Estimates for ideal, clean interfaces

ML-r2SCAN+rVV10 predicts that I4/mmm WSi2(001) on I41/a ZrGeO4(001) (remark: this method failed a lab check: work of separation) has a work of separation of 2.14 J/m^2. ML-r2SCAN+rVV10 gives the Mo2B(101)/Pd(111) interface a work of separation of 4.65 J/m^2. ML-r2SCAN+rVV10 gives the LiBr(110)/BeS(110) interface a work of separation of 0.31 J/m^2. ML-r2SCAN+rVV10 predicts that the SmRh(100)/YB6(110) interface has a work of separation of 4.06 J/m^2. ML-r2SCAN+rVV10 predicts that a Rh(111)/TiSi-terminated Mn5Si3-type Ti5Si3(0001) stack (remark: this method has passed no lab check, and failed one on pairs that react) has a work of separation of 5.4 J/m^2. ML-r2SCAN+rVV10 gives the Ti2Se(010)/BAs(111)A interface (remark: this method failed a lab check: work of separation) a work of separation of 3.07 J/m^2. ML-r2SCAN+rVV10 gives the CoGe2(201)/Nb4AlC3(0001) interface a work of separation of 4.21 J/m^2. ML-r2SCAN+rVV10 predicts that the Ni2Si(100)/YH2(110) interface has a work of separation of 2.71 J/m^2. ML-r2SCAN+rVV10 gives the CoB(001)/TiGe2(010) interface a work of separation of 3.33 J/m^2. ML-r2SCAN+rVV10 gives the CaAg(001)/TaN(10-10) (P-62m) interface a work of separation of 2.65 J/m^2. ML-r2SCAN+rVV10 gives the Y3Ge5(011)/Zr3Ge(100) interface a work of separation of 3.31 J/m^2. ML-r2SCAN+rVV10 predicts that the ZnSnAs2(110)/Ca3BiN(110) interface has a work of separation of 0.99 J/m^2. ML-r2SCAN+rVV10 gives the NiMnSb(100)/IrO2(100) interface a work of separation of 3.36 J/m^2. ML-r2SCAN+rVV10 gives P6/mmm LaGa2(10-11) on Fm-3m RbBr(110) (remark: this method failed a lab check: work of separation) a work of separation of 0.42 J/m^2. ML-r2SCAN+rVV10 predicts that Pm-3m HoHg(111) on R-3m MoB2(10-14) has a work of separation of 2.71 J/m^2. ML-r2SCAN+rVV10 gives the Ba2NF(10-14)/SnO2(101) interface a work of separation of 1.45 J/m^2.